| Compound | Space group | Method | Result |
|---|---|---|---|
| orthorhombic La₂Ni₂Ga(001) surface | Immm | ML-RPBE | CO adsorption energy (RPBE) -1.41 eV |
| tetragonal CsCo₂As₂(101) surface | I4/mmm | an ML model of the study of adsorption in HSE06 (starting from r²SCAN+rVV10's structures) | HCOO adsorption energy (HSE06) -1.91 eV |